Estimated by a model fitted to DFT

With estimated HSE06, we obtain for Li on Sc's site next to Zr on Sc's site in cubic Sc2O3 (Ia-3) a binding energy of the pair in charge state +2 of -0.02 eV. Calculations on the Nb_La-Y_Al complex in rhombohedral LaAlO3 with ML-estimated HSE06 yield a complex binding energy for total charge +2 of 0.4 eV. Calculations on the Li_Hf-F_i pair in monoclinic HfO2 with ML-predicted HSE06 yield a pair binding energy (Li_Hf(-3) + F_i(-1) → Li_Hf–F_i(-4)) of -0.07 eV. With ML-estimated HSE06, we obtain for the nearest-neighbour configuration of substitutional N on the Ga site and an interstitial H atom in wurtzite GaN a binding energy (positive if they attract) (N_Ga(0) + H_i(-1) → N_Ga–H_i(-1)) of 3.07 eV. With ML-HSE06, we obtain for a nearest-neighbor pair of a Si_N substitution and a Ga_N substitution in c-BN a complex binding energy with E_F at the valence band's top of 0.58 eV. With ML-HSE06, we obtain for one As atom in place of a host Ge atom as a nearest neighbour of F occupying one Ge site in germanium an energy released by the reaction As_Ge(+1) + F_Ge(+1) → As_Ge–F_Ge(+2) of 0.8 eV. With ML-estimated HSE06, we obtain for a single Hf atom replacing Si adjacent to Te on the O sublattice in α-quartz SiO2 a binding energy (positive if they attract) (Hf_Si(0) + Te_O(+2) + h⁺ → Hf_Si–Te_O(+3)) of 2.42 eV. Calculations on As substituting for Mg next to a Ba atom occupying a Mg site in rock-salt MgO with estimated HSE06 yield a binding energy (positive if they attract) (As_Mg(+1) + Ba_Mg(0) → As_Mg–Ba_Mg(+1)) of 0.43 eV. With ML-predicted HSE06, we obtain for a complex of a single Li atom replacing Ga and one B atom in place of a host In atom at nearest-neighbour separation in InGaZnO4 (P2/m) (an ordered alloy) a neutral binding energy of 0.75 eV. Calculations on substitutional Ge on the Be site adjacent to a vacancy on the O sublattice in bromellite (BeO) with ML-estimated HSE06 yield a complex binding energy with E_F at the valence band's top of -2.71 eV. Calculations on Cl on the C sublattice with substitutional O on the C site as its nearest neighbour in 4H-SiC (P63mc) with ML-HSE06 yield a binding energy (positive if they attract) (Fermi level at the conduction band's bottom) of 1.23 eV. With surrogate HSE06, we obtain for Al on Si's site next to interstitial vanadium (V, which isn't a vacancy) in diamond cubic Si (Fd-3m) a binding energy (positive if they attract) (Al_Si(-1) + vanadium_i(+2) → Al_Si–vanadium_i(+1)) of 1.17 eV. Calculations on the Sc-on-Al substitution with substitutional C on the O site as its nearest neighbour in alpha-Al2O3 (R-3c) with ML-estimated HSE06 yield a complex binding energy for total charge -2 of 0.58 eV. With ML-HSE06, we obtain for Sn on Zn's site next to interstitial F in wurtzite ZnO (P63mc) a fixed-charge binding energy (q = +1) of 1.2 eV. With ML-predicted HSE06, we obtain for Ca replacing a Zr atom beside a Be atom occupying a Hf site in HfZrO4 (Pc) (an ordered alloy) an association energy for Be_Hf(0) + Ca_Zr(0) → Be_Hf–Ca_Zr(0) of 1.78 eV. With ML-predicted HSE06, we obtain for a single Nb atom replacing Cd and the F interstitial side by side in zinc-blende CdTe a complex binding energy with E_F at the conduction band's bottom of 0.31 eV. With ML-HSE06, we obtain for one B atom in place of a host Zn atom as a nearest neighbour of C occupying one Se site in zinc-blende ZnSe (F-43m) a complex binding energy for total charge +1 of 0.41 eV. With ML-estimated HSE06, we obtain for the N-on-O substitution paired with Li on the Y sublattice at nearest-neighbour distance in cubic Y2O3 (Ia-3) a complex binding energy, Li_Y(-2) + N_O(+2) → Li_Y–N_O(0) of 2.37 eV. Calculations on one Mn atom in place of a host Al atom and substitutional P on the N site on neighbouring sites in wurtzite AlN with ML-predicted HSE06 yield a E_B (neutral) of 0.84 eV. With ML-estimated HSE06, we obtain for a sulfur atom occupying a phosphorus site next to silicon at a phosphorus site in ZB InP a neutral complex dissociation energy of 1.61 eV. Calculations on substitutional C on the O sublattice paired with Ca in place of one In atom in bixbyite In2O3 with surrogate HSE06 yield a binding energy (positive if they attract) (C_O(+4) + Ca_In(-1) → C_O–Ca_In(+3)) of 1.85 eV. With ML-HSE06, we obtain for a nearest-neighbor pair of a Mn_Si substitution and K on the Si site in hafnon, HfSiO4 a binding energy with the Fermi level at the valence band's top of -1.07 eV. Calculations on an empty O lattice site and Fe at an interstitial site side by side in zircon-type ZrSiO4 with ML-HSE06 yield a defect-pair binding energy for v_O(0) + Fe_i(+1) → v_O–Fe_i(+1) of 1.11 eV. With ML-HSE06, we obtain for the O_i defect as a nearest neighbour of one H atom in an interstitial position in molybdenite (MoS2) (P63/mmc) an equilibrium binding energy at mid-gap of 0.37 eV.